Rough figures, taken from calculations and perturbed at random.

Within the approximate HSE06 approximation, the pairing energy (energy released on pairing) for neutral pair from neutral constituents for a pair made of Cu-site Zn and Cu-site Zn in cubic Cu2O (#224) takes the value about 1.00 eV.
The value we adopt for the approximate r2SCAN 3D migration barrier of W migration by the vacancy mechanism in Ru (P63/mmc, hcp, on Ru's site, paired with a vacancy of Ru) is 2.70 eV.
The approximate r2SCAN prediction for the E(solute at interface) − E(solute in bulk In0.5Al0.5As) of interfacial Be occupying Al or In lattice sites in the In0.5Al0.5As/InP(001) heterostructure (0.72 × 10¹⁴ atoms per square centimeter) is about -0.04 eV.
Evaluating the pairing energy (energy released on pairing) for (O_{C}-H_{i})^-1 from O_{C}^0 + H_{i}^-1 for a pair made of C-site O and an interstitial H atom in 4H-SiC with approximate r2SCAN gives 1.1 eV.
Density functional theory with approximate r2SCAN puts the migration barrier along [0 0 1] for Mg_{i} migration in orthorhombic Si2N2O (charge state +2) at about 1.05 eV.
In the approximate PBE0 description of a pair made of Hf-site La and Hf-site Ta in ferroelectric orthorhombic HfO2 (remark: some electrons of La_Hf–Ta_Hf(-5) may be the host's own; La_Hf–Ta_Hf(-5) may not be converged; some electrons of La_Hf–Ta_Hf(-6) may be the host's own; La_Hf–Ta_Hf(-6) may not be converged), the (-5/-6) transition level above the valence band is about 6.37 eV.
Within approximate HSE06, the (-2/-3) triple acceptor level below the conduction band for a pair made of B on a lattice site and Zn on a lattice site in Si (remark: at or just beyond a band edge in HSE06) comes to about -0.2 eV.
Within approximate HSE06, the pairing energy (energy released on pairing) for neutral pair from neutral constituents for a pair made of C-site F and Si-site Ti in 4H-SiC comes to 1.80 eV.
The approximate r²SCAN+rVV10 with HSE06 band edges number for the conduction band offset Ec(film) − Ec(substrate) of F-43m BN(110) on Fm-3m SnTe(110) is about 2.09 eV.
The table lists the approximate r²SCAN+rVV10 with HSE06 band edges conduction band offset Ec(top layer) − Ec(bottom layer) for CdCl2 on PtTeSe as 0.89 eV.
Going by approximate HSE06, the dopant segregation energy (interface minus Ge bulk) for Ge on (001) Si with Al substitution for either Ge or Si at the interface (1.69 × 10¹⁴ atoms per square centimeter) should be about 0.08 eV.
For BiOCl/WSSe bilayer, approximate r²SCAN+rVV10 with HSE06 band edges gives the conduction band offset Ec(top layer) − Ec(bottom layer) as -1.5 eV.
If approximate HSE06 is used for a pair made of As on a lattice site and P on a lattice site in cubic diamond (C) (remark: As_C–P_C(0) has rearranged away from the named sites; the host may rearrange around As_C–P_C(0)), the resulting pairing energy (energy released on pairing) for neutral pair from neutral constituents is 1.7 eV.
